A dilute Ir solute in C (space group P63/mmc) was studied in ML-r2SCAN+rVV10, where its heat of solution from its element equals 5.6 eV.
Within ML-HSE06, interstitial hydrogen in scandium orthoniobate (ScNbO₄) (space group P2/c) (remark: further charges may be stable) is found to have a transition level above valence band (0/-1) of 4.6 eV.
Within ML-r2SCAN, (Dy,Y)Ox-inserted amorphous SiO₂/HfO₂ (inserted cations: 75% Dy, 25% Y) (remark: a learned potential made the glass; this method failed a lab check; the HfO2 is largely crystalline) is found to have a threshold shift of -0.39 V.
Within ML-r2SCAN, tungsten-zirconium-nitrogen glass (57 at.% W, 24 at.% Zr and 19 at.% N) (remark: a learned potential made the glass) is found to have a density of 13.6 g/cm³.